{"compound": "AlB2P3", "space_group": "Imm2", "method": "ML-r²SCAN", "Debye temperature [K]": 821}
{"compound": "HfMn₂NiAu₂Al₃", "space_group": "Amm2", "method": "ML-r²SCAN", "Debye temperature [K]": 332}